compound & symmetry & case & theory & VBM depth below vacuum [eV] \\
\hline
rhombohedral strontium nitride iodide (Sr2NI) & R-3m & (11-20) surface, from the bulk band edges & ML-r²SCAN & 3.40 \\
hexagonal LaYGe4O11 & P63mc & (10-10) surface, from the bulk band edges & ML-HSE & 8.40 \\
YPtSb & F-43m & (110) surface, from the bulk band edges & ML-HSE & 3.73 \\
tetragonal AgBa2TlS4 & I-42m & (110) surface, from the bulk band edges & ML-HSE & 4.82 \\
monoclinic Ba3AcSb3 & Cc & (101) surface, from the bulk band edges & ML-HSE & 3.45 \\
triclinic UCu2As2PtO12 & P-1 & (110) surface, from the bulk band edges & ML-r²SCAN & 7.15 \\
Rb3BiS3 & P213 & (210) surface, from the bulk band edges & ML-r2SCAN+rVV10 & 4.32 \\
tetragonal Sr3VO5 & P4212 & (201) surface, from the bulk band edges & ML-HSE & 3.99 \\
C4H6ClCuP10 & P2/c & (100) surface, from the bulk band edges & ML-r2SCAN+rVV10 & 4.91 \\
orthorhombic barium metaphosphate (BaP2O6) & P212121 & (010) surface, from the bulk band edges & ML-HSE & 9.76 \\
triclinic Y3LaSe7 & P-1 & (102) surface, from the bulk band edges & ML-r²SCAN & 5.50 \\
rhombohedral Li16Ta2ON8 & R-3 & (0001) surface, from the bulk band edges & ML-HSE & 4.06 \\